Estimates, from a fitted model

# ML-estimated formation enthalpy [eV/atom]; ML-estimated Debye temperature Θ_D [K]; ML-estimated compression modulus [GPa]; ML-estimated thermal conductivity [W/(cm K)]; ML-estimated melting point [K]
Rb₄HgCl₆ = -1.85 134 14.6 0.0053 734
MgSi = -0.10 515 61 0.176 1164
Cu₀.₉₅PrSiRh₀.₀₅ = -0.67 316 89 0.087 1526
hexagonal Cl₂O₅ [P6₃/mmc] = -0.03 207 10.6 0.0231 243
Br₆Cl₆Hg₃Rb₂Ti = -1.25 122 13.8 0.00320 555
NiSb₃ = -0.17 239 88 0.213 947
CsAuCl₄ = -1.09 111 12.1 0.0069 558
Li₅InP₂N₆ = -0.82 635 98 0.0386 1424